## Mg2Pt5Ga (space group Pbam)
ML-DFT (PBEsol) results
bulk resistivity at room temperature: 17.7 uOhm cm